## tetragonal BaSc3 (I4/mmm), Sc–Ba antisite pair, charge: 0
ML-r²SCAN results
energy to exchange two nearby atoms: 1.00 eV

## orthorhombic Mn6Zn2Ni3O11 (C2221)
ML-r2SCAN+U+rVV10 results
bulk modulus: 164 GPa

## Cmcm ZrSi(010) on Pnma SrZrO3(010)
ML-r2SCAN+rVV10 with HSE06 band edges results
remark: this method failed a lab check
electron barrier: 1.61 eV

## trigonal Tl2Sr2SbDyO6 (P3)
ML-r²SCAN results
mean lattice thermal conductivity with one isotope of each element at 300 K by the Boltzmann equation in r2SCAN: 1.75 W/(m K)

## orthorhombic Y3Cu2 (Cmmm)
ML-r2SCAN, quasi-harmonic to first order results
mean linear thermal expansion at 300 K by r2SCAN: 12.5 10⁻⁶/K

## AgFeO2(SeO3) (Pbcm)
ML-HSE results
estimated band gap: 2.77 eV

## orthorhombic Hf3Mn2AlNiPt3 (Fmm2)
ML-HSE results
estimated band gap: 0.00 eV

## chromium (110) on CoO-ended PtCoO2 (01−11)
ML-r2SCAN+rVV10 results
remark: this method failed a lab check
work of separation: 3.75 J/m²